Surrogate-model predictions for materials that may not exist (not calculations).

When the cadmium selenide/Mg0.5625Cd0.4375Se heterojunction on GaSb(001) is calculated with ML-HSE06 + SOC (remark: this method failed a lab check), the CBO (Cd0.4375Mg0.5625Se − CdSe) is 0.66 eV.

We ran ML-HSE06 + SOC on the Ga0.0625Al0.9375N/In0.375Al0.5Ga0.125N heterojunction on AlN(0001) (remark: this method failed a lab check) and found that its CBO (In0.375Al0.5Ga0.125N − Al0.9375Ga0.0625N) is -1.58 eV.

When the InP0.625As0.375/Al0.875Ga0.125As0.3125Sb0.6875 heterojunction on InP(001) is calculated with ML-HSE06 + SOC (remark: this method failed a lab check), the CBO (Al0.875Ga0.125As0.3125Sb0.6875 − InAs0.375P0.625) is 0.82 eV.

When In0.375Ga0.625As0.375Sb0.625/Hg0.625Cd0.375S0.875Se0.125 on InAs(110) is calculated with ML-HSE06 + SOC (remark: this method failed a lab check), the CBO (Hg0.625Cd0.375S0.875Se0.125 − In0.375Ga0.625As0.375Sb0.625) is -0.72 eV.

We ran ML-HSE06 + SOC on the ZnTe0.75Se0.25/In0.25Ga0.75As0.5Sb0.5 heterojunction on InAs0.6875P0.3125(001) (remark: this method failed a lab check) and found that its CBO (In0.25Ga0.75As0.5Sb0.5 − ZnSe0.25Te0.75) is -0.78 eV.

When AlAs0.4375Sb0.5625/Al0.375Ga0.625As0.5Sb0.5 on InP(001) is calculated with ML-HSE06 + SOC (remark: this method failed a lab check), the CBO (Al0.375Ga0.625As0.5Sb0.5 − AlAs0.4375Sb0.5625) is -0.04 eV.

We ran ML-HSE06 + SOC on the Ga0.75Al0.25As/In0.625Al0.3125Ga0.0625P heterojunction on GaAs(110) (remark: this method failed a lab check) and found that its CBO (In0.625Al0.3125Ga0.0625P − Al0.25Ga0.75As) is 0.04 eV.

When the indium arsenide/GaSb0.8125As0.1875 heterojunction on GaSb(110) is calculated with ML-HSE06 + SOC (remark: this method failed a lab check), the CBO (GaAs0.1875Sb0.8125 − InAs) is 0.61 eV.

When Al0.375Ga0.625As/In0.25Al0.4375Ga0.3125As on In0.3125Ga0.6875As(001) is calculated with ML-HSE06 + SOC (remark: this method failed a lab check), the CBO (In0.25Al0.4375Ga0.3125As − Al0.375Ga0.625As) is -0.10 eV.

We ran ML-HSE06 + SOC on the In0.6875Ga0.3125As0.4375Sb0.5625/AlSb0.625As0.375 heterojunction on In0.25Al0.75Sb(001) (remark: this method failed a lab check) and found that its CBO (AlAs0.375Sb0.625 − In0.6875Ga0.3125As0.4375Sb0.5625) is 0.79 eV.

We ran ML-HSE06 + SOC on the indium phosphide/ZnTe0.3125S0.6875 heterojunction on GaAs(001) (remark: this method failed a lab check) and found that its CBO (ZnS0.6875Te0.3125 − InP) is 0.45 eV.

We ran ML-HSE06 + SOC on the Sn0.125Ge0.875/Ge0.625Si0.375 heterojunction on Si0.59375Ge0.40625(110) (remark: this method failed a lab check) and found that its CBO (Si0.375Ge0.625 − Ge0.875Sn0.125) is 0.24 eV.

When In0.0625Ga0.9375As/GaAs on InP(001) is calculated with ML-HSE06 + SOC (remark: this method failed a lab check), the CBO (GaAs − In0.0625Ga0.9375As) is 0.07 eV.

When the AlP0.8125As0.1875/Ga0.6875In0.3125P heterojunction on In0.875Ga0.125As(001) is calculated with ML-HSE06 + SOC (remark: this method failed a lab check), the CBO (In0.3125Ga0.6875P − AlAs0.1875P0.8125) is 0.11 eV.

When the Cd0.5Mg0.5Se0.375Te0.625/Zn0.25Cd0.75Se0.875Te0.125 heterojunction on GaSb(110) is calculated with ML-HSE06 + SOC (remark: this method failed a lab check), the CBO (Zn0.25Cd0.75Se0.875Te0.125 − Cd0.5Mg0.5Se0.375Te0.625) is -0.80 eV.

When AlN/In0.3125Al0.6875N on ZnO(10−10) is calculated with ML-HSE06 + SOC (remark: this method failed a lab check), the CBO (In0.3125Al0.6875N − AlN) is -1.27 eV.

When the Hg0.0625Zn0.9375S0.8125Te0.1875/germanium heterojunction on Ge(001) is calculated with ML-HSE06 + SOC (remark: this method failed a lab check), the CBO (Ge − Hg0.0625Zn0.9375S0.8125Te0.1875) is -0.01 eV.

When the Cd0.9375Hg0.0625S/Ga0.5In0.5As heterojunction on GaSb(001) is calculated with ML-HSE06 + SOC (remark: this method failed a lab check), the CBO (In0.5Ga0.5As − Hg0.0625Cd0.9375S) is -0.21 eV.

We ran ML-HSE06 + SOC on the Al0.375In0.625As/Mg0.625Cd0.375Se heterojunction on InP(001) (remark: this method failed a lab check) and found that its CBO (Cd0.375Mg0.625Se − In0.625Al0.375As) is 0.17 eV.

We ran ML-HSE06 + SOC on the germanium/Zn0.9375Hg0.0625Se heterojunction on Si0.28125Ge0.71875(001) (remark: this method failed a lab check) and found that its CBO (Hg0.0625Zn0.9375Se − Ge) is -0.07 eV.

We ran ML-HSE06 + SOC on the Si0.0625Ge0.84375Sn0.09375/Zn0.5625Cd0.4375S0.6875Se0.3125 heterojunction on Si(001) (remark: this method failed a lab check) and found that its CBO (Zn0.5625Cd0.4375S0.6875Se0.3125 − Si0.0625Ge0.84375Sn0.09375) is -0.19 eV.

When the zinc telluride/aluminum arsenide heterojunction on GaSb(110) is calculated with ML-HSE06 + SOC (remark: this method failed a lab check), the CBO (AlAs − ZnTe) is -0.73 eV.

When the Ge0.46875Si0.53125/Ga0.5Al0.5As heterojunction on GaAs(001) is calculated with ML-HSE06 + SOC (remark: this method failed a lab check), the CBO (Al0.5Ga0.5As − Si0.53125Ge0.46875) is 0.53 eV.

We ran ML-HSE06 + SOC on the In0.5Al0.4375Ga0.0625P/gallium arsenide heterojunction on In0.75Ga0.25P(110) (remark: this method failed a lab check) and found that its CBO (GaAs − In0.5Al0.4375Ga0.0625P) is -0.46 eV.